Output of a DFT surrogate for possibly hypothetical materials (not simulated directly).

compound & symmetry & functional & vibrational Helmholtz free energy at 100 K [meV atom⁻¹] \\
\hline
Ru$_{2}$In$_{3}$Ge & P$\bar{3}$m1 & ML-r2SCAN & 20.0 \\
BaMg$_{3}$ & Fm$\bar{3}$m & ML-r2SCAN & 17.9 \\
MoCu & Pmma & ML-r2SCAN & 30.8 \\
ordered ThTe$_{0.5}$S$_{1.5}$ & P$\bar{3}$m1 & ML-r2SCAN+rVV10 & 24.4 \\
Ba$_{4}$Ga$_{2}$Se$_{2}$S$_{5}$ & P4/mbm & ML-r2SCAN+rVV10 & 23.4 \\
Ta$_{5}$Al$_{2}$NO$_{10}$ & Pnc2 & ML-r2SCAN+U & 74.4 \\
calcium thioaluminate (CaAl$_{2}$S$_{4}$) & Cccm & ML-r2SCAN & 45.4 \\
DyNiBi & P4mm & ML-r2SCAN & 14.7 \\
LuRh$_{2}$ & P6$_{3}$/mmc & ML-r2SCAN & 18.0 \\
C$_{13}$H$_{17}$N$_{7}$O & P$\bar{1}$ & ML-r2SCAN & 207.0 \\
Mn$_{2}$CrMoO$_{8}$ & C2/c & ML-r2SCAN+U & 73.4 \\
FeGaO2 & R-3m & ML-r2SCAN & 54.9 \\